ML estimates for real and hypothetical materials.

ML-r2SCAN+rVV10 with HSE06 band edges predicts that tetragonal Sr2Nb5O9 (001) deposited on cubic PrN (100) (remark: this method failed a lab check; 4f levels left out) has an electron barrier of -0.49 eV.